compound; symmetry; method; σ_abs/V for a small spherical nanoparticle in water at λ = 700–1350 nm [μm²/μm³]
Ga₂Rh₄MnAl; No. 47; ML-DFT-r2SCAN; 5.45
LaYAs₂; No. 123; ML-DFT-r2SCAN; 4.53